Estimates, from a fitted model

For each compound: ML-estimated incompressibility [gigapascals]; ML-estimated highest phonon frequency [cm⁻¹]
Nd₃Cd₃Bi₅, 54, 140
Bi₀.₉₈Sb₀.₀₂ (R3̄m), 33.7, 110
RuCr₂, 235, 300
NaZnCl3, 18.0, 320
La2Ir2O7, 179, 650
LiNiSbO₄, 127, 780
Fe₀.₀₂Mn₀.₉₈O, 151, 330
SrFe₄NiSe₇, 46.0, 280